Crystal; Space group; Functional; Elastic shear modulus [GPa]
Zr4Fe4Sn7; I4/mmm; ML-r2SCAN; 63